## orthorhombic Li4Bi2O5 [#52]
ML-r2SCAN meta-GGA results
electronic permittivity: 4.1

## Ag2HgSiS4 [P1]
ML-r2SCAN meta-GGA results
electronic permittivity by r2SCAN: 6.7

## monoclinic GaTeAgO6 [#7]
ML-HSE06 hybrid DFT results
electronic permittivity: 5.8

## orthorhombic Tb3SbO7 [#63]
ML-HSE06 hybrid DFT results
electronic permittivity: 3.8